At the ML-r2SCAN+rVV10 level, ZnPtSeS$_4$ in Cc (at 300 kelvin) shows an isotopically pure lattice thermal conductivity of 7 W/(m K).
According to ML-r2SCAN+rVV10, Cd$_2$MgTe$_3$ in Cc has a mean lattice thermal conductivity with one isotope of each element at 300 K by the Boltzmann equation in r2SCAN of 4 W/(m K).
At the ML-r2SCAN+rVV10 level, Zn4(P2O6)3 in C2/m (at 300 K) shows an isotopically pure lattice thermal conductivity of 1.9 W/(m K).
According to ML-r2SCAN, Cu$_2$CdGeSe$_3$S in Cm (at 300 kelvin) has an isotopically pure lattice thermal conductivity of 4 W/(m K).
According to ML-r2SCAN, Ga2Rh4O9 in P-3c1 (temperature: 300) has a mean lattice thermal conductivity with one isotope of each element at 300 K by the Boltzmann equation in r2SCAN of 23 W/(m K).
At the ML-r2SCAN level, Ba$_4$NbSbO$_9$ in Pmm2 shows a mean lattice thermal conductivity with one isotope of each element at 300 K by the Boltzmann equation in r2SCAN of 1.9 W/(m K).
According to ML-r2SCAN, Sr$_2$BaAl$_2$P$_4$ in C2/c (at 300 kelvin) has an isotopically pure lattice thermal conductivity of 2.4 W/(m K).
According to ML-r2SCAN, BaAl$_4$O$_7$ in C2/c (at 300 kelvin) has an isotopically pure lattice thermal conductivity of 7 W/(m K).